Surrogate-model predictions

According to ML-r2SCAN+rVV10, P-421c Pd4Se(100) on P63/mmc SrAgP(10-10) (remark: this method failed a lab check: work of separation) has a work of separation of 2.01 J m⁻².